A fitted model's guesses for possibly hypothetical materials (not calculations):

Pt8Rh2Mn [Im-3m] by ML-r2SCAN → enthalpy of formation -0.2 eV/atom
ordered TlSbSe0.5Te1.5 (100) surface [P-1] by ML-r2SCAN+rVV10 → E_vac − E_VBM 4.6 eV
non-crystalline Zn0.63Al0.37Ox by ML-r2SCAN+rVV10 (remark: a learned potential made the glass) → Young's modulus (Y) 102 GPa
Nb7Ni3O20 [P-1] by ML-r2SCAN → shear modulus 79 GPa
Ni2Ba3O5 [P21/c] by ML-r2SCAN+U and HSE06 → low-frequency dielectric constant 16
ReFrO4 [I41/a] by ML-r2SCAN → conduction-band effective mass 3 mₑ
amorphous SiO2/HfO2 with an oxide layer of 50% Ge and 50% Y by ML-r2SCAN (remark: a learned potential made the glass; this method failed a lab check; the HfO2 is largely crystalline) → gate threshold voltage shift -0.19 V
monolayer α-In2Se3 (octahedral In down) on Pd(111) by ML-r2SCAN+rVV10 with HSE06 band edges (remark: this method failed a lab check) → electron barrier height -0.2 eV
OsNa2Rb2O6 (100) surface [C2/m], from the bulk band edges by ML-r2SCAN → E_vac − E_VBM 3.6 eV
AcPbO2Cl [I4mm] by ML-r2SCAN+rVV10 → hole effective mass 1.7 mₑ
LiMn2GaTe4 [I-42m], neutral Ga vacancy, Ga-rich by ML-r2SCAN+rVV10 → formation enthalpy 3.3 eV
Si3NiPbO9 [P1] by ML-r2SCAN → conduction-band effective mass 0.7 mₑ
non-crystalline S0.46Ge0.36Se0.18 by ML-r2SCAN+D3 (remark: a learned potential made the glass) → estimated electronic gap not counting tail states 2.0 eV
wurtzite-stannite Cu2MgSiS4(010)/orthorhombic ScAlN2(010) [wurtzite (10-10)] heterostructure by ML-r2SCAN+rVV10 with HSE06 band edges → valence band offset E_v(Cu2MgSiS4) − E_v(ScAlN2) 0.3 eV
C13H14N2O3 [P21] by ML-r2SCAN and r2SCAN+rVV10 → low-frequency dielectric constant 3.9
CrRbTe2 [R3m] by ML-HSE06 with spin-orbit coupling where it matters, averaged at 300 K, over all directions → HSE06 mean hole effective mass m_h* 0.7 mₑ
TaHgN2 [P63/mmc] by ML-r2SCAN → shear modulus 58 GPa
YZn12/InGaAs2(001) stack by ML-r2SCAN → interface energy 0.5 J/m2
W3In2Li2TeO16 [P2], O vacancy migration, ion charge: -2, path: the easiest by ML-r2SCAN on a learned potential's paths → diffusion barrier 1.2 eV
Tl2UO6 [P321] by ML-r2SCAN+rVV10 → shear modulus 30 GPa
monolayer h-BN on As(0001) by ML-r2SCAN+rVV10 → unrelaxed work of separation W_sep 0.2 J/m2
amorphous SiO2/HfO2 with an oxide layer of 75% W and 25% Y by ML-r2SCAN (remark: a learned potential made the glass; this method failed a lab check; the HfO2 is largely crystalline) → gate threshold voltage shift -0.22 V
tetragonal ThOS(001)/orthorhombic perovskite BaTiO3(100) heterostructure by ML-r2SCAN+rVV10 with HSE06 band edges → valence band offset E_v(ThOS) − E_v(BaTiO3) 0.2 eV
non-crystalline Hf0.82Zr0.13Al0.05Ox by ML-r2SCAN+rVV10 (remark: a learned potential made the glass) → energy of formation ΔE_f -3.7 eV/atom